Compound & Symmetry & Functional & Elastic constant (C66) [GPa] \\
\hline
Y$_4$Al$_3$Cr$_4$InN$_2$ & C2/m, monoclinic & ML-DFT-r2SCAN & 71.3 \\